Surrogate-model predictions

We ran estimated HSE06 on N migration by the interstitial mechanism in Al2O3 (C2/m) (θ-phase, charge +3) and found that its migration barrier is 1.82 eV.

When Sn(i) migration in zinc-blende gallium monophosphide (+4 charge state) is calculated with ML-predicted r2SCAN, the migration barrier is 2.12 eV.

We ran surrogate HSE06 on Mn migration by the interstitial mechanism in GeO2 (P3121) (α-quartz, charge +3) and found that its migration barrier is 0.35 eV.

When W(i) migration in tetragonal tin(II) oxide (+6 charge state) is calculated with ML-r2SCAN, the migration barrier is 1.5 eV.

We ran estimated r2SCAN on interstitial vanadium diffusion in wurtzite zinc monoxide (+4 charge state) and found that its migration barrier is 1.38 eV.

We ran ML-estimated HSE06 on Se(i) migration in tetragonal zirconium(IV) oxide (-2 charge state) and found that its migration barrier is 1.26 eV.

When diffusion of the Zr(Ta)-Vac(Ta) complex in rock-salt tantalum(IV) carbide is calculated with ML-estimated r2SCAN, the migration barrier is 4.93 eV.

We ran ML-estimated r2SCAN on Zn migration by the interstitial mechanism in Cu2O (Pn-3m) (cuprite, charge +2) and found that its migration barrier is 0.34 eV.

When Ge migration by the interstitial mechanism in InP (F-43m) (zinc-blende, charge -2) is calculated with ML-r2SCAN, the migration barrier is 1.09 eV.

When S(i) migration in rutile tin(IV) oxide (neutral) is calculated with estimated r2SCAN, the migration barrier is 0.74 eV.

When diffusion of the S(O)-Vac(O) complex in wurtzite beryllium monoxide (+2 charge state) is calculated with surrogate r2SCAN, the migration barrier is 2.78 eV.

When Sn migration by the vacancy mechanism in SiC (P63mc) (4H, on C's site, paired with a vacancy of C, charge 0) is calculated with ML-estimated HSE06, the migration barrier is 5.79 eV.

When As migration by the vacancy mechanism in Sc2O3 (Ia-3) (bixbyite, on Sc's site, paired with a vacancy of Sc, charge -1) is calculated with ML-r2SCAN, the migration barrier is 2.94 eV.

When Te(i) migration in zinc-blende gallium monoarsenide (+2 charge state) is calculated with ML-estimated r2SCAN, the migration barrier is 1.36 eV.

When Bi(i) migration in ordered crystalline indium gallium zinc oxide (+3 charge state) is calculated with ML-estimated r2SCAN, the migration barrier is 1.55 eV.

When diffusion of the As(C)-Vac(C) complex in diamond-cubic carbon (-1 charge state) is calculated with ML-predicted HSE06, the migration barrier is 8.56 eV.

We ran estimated r2SCAN on C(i) migration in zircon-type ZrSiO4 (+4 charge state) and found that its migration barrier is 1.96 eV.

When W migration by the interstitial mechanism in HfSiO4 (I41/amd) (zircon-type, charge +4) is calculated with estimated r2SCAN, the migration barrier is 1.2 eV.

When Ag(i) migration in wurtzite gallium mononitride (+2 charge state) is calculated with ML-predicted r2SCAN, the migration barrier is 0.81 eV.

When diffusion of the P(O)-Vac(O) complex in tetragonal strontium titanium trioxide (-1 charge state) is calculated with ML-HSE06, the migration barrier is 2.28 eV.

When Cl migration by the interstitial mechanism in Si (Fd-3m) (diamond-cubic, charge -1) is calculated with surrogate HSE06, the migration barrier is 1.23 eV.

When diffusion of the Ca(Ti)-Vac(Ti) complex in rutile titanium(IV) oxide (-6 charge state) is calculated with ML-r2SCAN, the migration barrier is 1.91 eV.

We ran ML-predicted r2SCAN on Co(i) migration in rhombohedral lithium metatantalate (neutral) and found that its migration barrier is 0.83 eV.

We ran ML-estimated HSE06 on diffusion of the H(Ge)-Vac(Ge) complex in diamond-cubic germanium (-2 charge state) and found that its migration barrier is 1.53 eV.